compound & symmetry & functional & K/μ \\
\hline
Tb5Tl3 & P63/mcm, no. 193 & ML-DFT-r2SCAN & 2.05 \\
Ag2Co2Sn & Immm & ML-DFT-r2SCAN & 2.92 \\
Ba3SrPNO & P3m1, no. 156 & ML-r2SCAN+rVV10 & 2.22 \\
SeWB4 & Pbam & ML-DFT-r2SCAN & 1.195 \\